Surrogate-model predictions

Cu$_3$Al(001) [Pmmn] grown on Ba$_3$Nb$_2$O$_8$(0001) [R-3m] / ML-r2SCAN+rVV10 (remark: this method failed a lab check: work of separation) / ideal work of separation: 0.4 J m⁻²
HoMg(110) [Pm-3m] grown on Mo$_2$N(100) [I4$_1$/amd] / ML-r2SCAN+rVV10 / ideal work of separation: 2.9 J m⁻²
Nb$_3$B$_4$(001) [Immm] grown on NdPt$_2$(110) [Fd-3m] / ML-r2SCAN+rVV10 / ideal work of separation: 3.8 J m⁻²
Fm-3m ThSe(100) on Pm-3m TmAu(111) / ML-r2SCAN+rVV10 / ideal work of separation: 1.6 J m⁻²
MnPd(110) [P4/mmm] grown on HgF$_2$(110) [Fm-3m] / ML-r2SCAN+rVV10 (remark: this method failed a lab check: work of separation) / ideal work of separation: 2.5 J m⁻²
Tc(10-11) [P6$_3$/mmc] grown on VN(100) [Fm-3m] / ML-r2SCAN+rVV10 / ideal work of separation: 3.2 J m⁻²
Zr(0001) [P6$_3$/mmc] grown on Au(100) [Fm-3m] / ML-r2SCAN+rVV10 / ideal work of separation: 4.1 J m⁻²
P63/mmc YSF(10-10) on Amm2 BaTiO3(010) / ML-r2SCAN+rVV10 / ideal work of separation: 1.2 J m⁻²
Au(110) [Fm-3m] grown on K$_2$Te(110) [Fm-3m] / ML-r2SCAN+rVV10 (remark: this method failed a lab check: work of separation) / ideal work of separation: 1 J m⁻²
BiPO$_4$(10-10) [P3$_1$21] grown on Rb$_2$S$_5$(001) [P2$_1$2$_1$2$_1$] / ML-r2SCAN+rVV10 / ideal work of separation: 0.5 J m⁻²
Ag$_3$Sn(001) [Pmmn] grown on AuI(001) [P4$_2$/ncm] / ML-r2SCAN+rVV10 (remark: this method failed a lab check: work of separation) / ideal work of separation: 0.3 J m⁻²
P21/m TaS3(10-2) on R-3m ScAlCO(01-12) / ML-r2SCAN+rVV10 (remark: this method failed a lab check: work of separation) / ideal work of separation: 0.9 J m⁻²